Surrogate-model predictions

ML-predicted HSE06 predicts that W on Hf's site next to interstitial Li in monoclinic HfO2 [P21/c] (remark: shallow levels aren't counted) has a trap level Et − Ev (2-/0) of 5.14 eV.